Output of a DFT surrogate.

[ML-r²SCAN] amorphous SiO2/HfO2 with a dipole layer of B oxide (10.9×10¹⁴ cations/cm²) (remark: a learned potential made the glass; this method failed a lab check; the HfO2 is largely crystalline): Vth shift = -0.14 V
[ML-r²SCAN] amorphous SiO2/HfO2 with an oxide layer of 75% Sn and 25% Ta (remark: a learned potential made the glass; this method failed a lab check; the HfO2 is largely crystalline): Vth shift = -0.09 V
[ML-r²SCAN] SiO2/HfO2 (amorphous, oxide dipole layer with U/Y = 75/25) (remark: a learned potential made the glass; this method failed a lab check; the HfO2 is largely crystalline): Vth shift = -0.20 V
[ML-r²SCAN] SiO2/HfO2 (amorphous, oxide dipole layer with Ce/Ta = 75/25) (remark: a learned potential made the glass; this method failed a lab check; the HfO2 is largely crystalline): Vth shift = -0.47 V
[ML-r²SCAN] amorphous SiO2/HfO2 with an oxide layer of 75% Yb and 25% B (remark: a learned potential made the glass; this method failed a lab check; the HfO2 is largely crystalline): Vth shift = -0.23 V
[ML-r²SCAN] SiO2/HfO2 (amorphous, oxide dipole layer with Al/Bi = 50/50) (remark: a learned potential made the glass; this method failed a lab check; the HfO2 is largely crystalline): Vth shift = -0.35 V
[ML-r²SCAN] SiO2/HfO2 (amorphous, oxide dipole layer with Ba/Tm = 50/50) (remark: a learned potential made the glass; this method failed a lab check; the HfO2 is largely crystalline): Vth shift = -0.89 V
[ML-r²SCAN] SiO2/HfO2 (amorphous, oxide dipole layer with Lu/Pa = 50/50) (remark: a learned potential made the glass; this method failed a lab check; the HfO2 is largely crystalline): Vth shift = -0.09 V